Estimates for ideal, clean interfaces

| crystal | theory | remark | work of separation [J/m^2] |
|---|---|---|---|
| I4/mcm Ta2Si(101) on Im-3m Cr(110) | estimated r2SCAN+rVV10 | - | 4.08 |
| ZrSi2(010) (Cmcm)/Ba3SnO(100) (Pm-3m) | estimated r2SCAN+rVV10 | - | 2.06 |
| Fddd Sc2Se3(001) on F-43m BeTe(110) | estimated r2SCAN+rVV10 | - | 0.97 |
| NbC(100) (Fm-3m)/CoSi(100) (P213) | estimated r2SCAN+rVV10 | - | 2.85 |
| Zn(0001) (P63/mmc)/Sc5Ge3(0001) (P63/mcm) | estimated r2SCAN+rVV10 | - | 2.17 |
| K(110) on LaScO3(010) (orthorhombic perovskite structure) | estimated r2SCAN+rVV10 | this method failed a lab check: a work of adhesion's change between two substrates | 0.82 |
| Ca(111) on Ni2B(101) (CuAl2 structure) | estimated r2SCAN+rVV10 | this method has passed no lab check, and failed one on pairs that react | 2.89 |
| Ni3B(010) (Pnma)/RbAlF4(100) (P4/mbm) | estimated r2SCAN+rVV10 | this method failed a lab check: work of separation | 0.62 |
| R-3m NaHoS2(0001) on F-43m GaAs(111)B | estimated r2SCAN+rVV10 | - | 0.81 |
| PaIr3(100) (Pm-3m)/MoS2(0001) (R3m) | estimated r2SCAN+rVV10 | this method failed a lab check: work of separation | 1.62 |
| Cr5B3(001) (I4/mcm)/YH2(110) (Fm-3m) | estimated r2SCAN+rVV10 | - | 2.39 |
| Au(110) (Fm-3m)/Li(110) (Im-3m) | estimated r2SCAN+rVV10 | - | 2.98 |
| CuAu(110) (P4/mmm)/BaZrO3(100) (Pm-3m) | estimated r2SCAN+rVV10 | this method failed a lab check: work of separation | 1.12 |
| Pm-3m CoGa(110) on Cmcm NiB(010) | estimated r2SCAN+rVV10 | - | 3.1 |
| HoMg(110) (Pm-3m)/LaZn5(0001) (P6/mmm) | estimated r2SCAN+rVV10 | - | 2.58 |
| InAs(110) (F-43m)/ZnSnSb2(110) (I-42d) | estimated r2SCAN+rVV10 | - | 1.3 |
| Ti2O(01-11) (P-3m1)/Ge2As2Te5(0001) (P-3m1) | estimated r2SCAN+rVV10 | this method failed a lab check: work of separation | 1.54 |
| CuS2(100) (Pa-3)/Mg2Sn(111) (Fm-3m) | estimated r2SCAN+rVV10 | this method failed a lab check: work of separation | 1.03 |
| Cr2AlC(0001) (P63/mmc)/CaSe(100) (Fm-3m) | estimated r2SCAN+rVV10 | this method failed a lab check: work of separation | 1.41 |
| B13C2(0001) (R-3m)/In2Ge2O7(110) (C2/m) | estimated r2SCAN+rVV10 | this method failed a lab check: work of separation | 3.13 |
| Ni3P(110) (I-4)/CoGa3(100) (P42/mnm) | estimated r2SCAN+rVV10 | - | 2.57 |
| R-3m NaLuS2(10-14) on R-3c GaF3(01-12) | estimated r2SCAN+rVV10 | - | 0.53 |
| Sr2Sn(001) (Pnma)/Ge(100) (Fd-3m) | estimated r2SCAN+rVV10 | - | 1.71 |
| TaB2(10-11) (P6/mmm)/Cs2GeF6(110) (Fm-3m) | estimated r2SCAN+rVV10 | this method failed a lab check: work of separation | 0.66 |
| Ti5Si3(10-11) (P63/mcm)/Pt2B(0001) (P63/mmc) | estimated r2SCAN+rVV10 | - | 4.39 |
| SiTe2(0001) (P-3m1)/HoTl(110) (Pm-3m) | estimated r2SCAN+rVV10 | - | 1.48 |
| TiN(100) (Fm-3m)/BaZrO3(100) (Pm-3m) | estimated r2SCAN+rVV10 | this method failed a lab check: work of separation | 2.45 |
| SiC(100) (F-43m)/RbF(100) (Fm-3m) | estimated r2SCAN+rVV10 | - | 0.29 |
| TaN(100) (Fm-3m)/Ag2BaGeS4(001) (I-42m) | estimated r2SCAN+rVV10 | this method failed a lab check: work of separation | 1.01 |
| MoP(10-10) (P-6m2)/PtGe(001) (Pnma) | estimated r2SCAN+rVV10 | - | 1.98 |
| V3Sb(100) (Pm-3n)/In(001) (I4/mmm) | estimated r2SCAN+rVV10 | - | 2.16 |
| I4/mcm Ir3Si(101) on P63/mmc Ru(10-11) | estimated r2SCAN+rVV10 | - | 5.52 |